Rough figures, taken from calculations and perturbed at random

baddeleyite-type HfO2, N_O-Sc_Hf complex | approximate HSE06 (remark: N_O–Sc_Hf(+3) has rearranged away from the named sites) | energy of the +3/+2 transition above the valence band top: 1.45 eV
α-Al2O3 [R-3c], Ga at a site normally held by Al adjacent to the Mg_Al substitutional defect | approximate HSE06 (remark: some electrons of Ga_Al–Mg_Al(-3) may be the host's own) | -1/-3 ionization level above the VBM: 7.95 eV
wurtzite GaN, nearest-neighbour pair of substitutional In on the Ga site and P on the N sublattice | approximate HSE06 | +2/+1 ionization level above the VBM: -0.43 eV
silicon, O interstitial as a nearest neighbour of Ge on the Si sublattice | approximate HSE06 | complex binding energy, Ge_Si(0) + O_i(0) → Ge_Si–O_i(0): -0.15 eV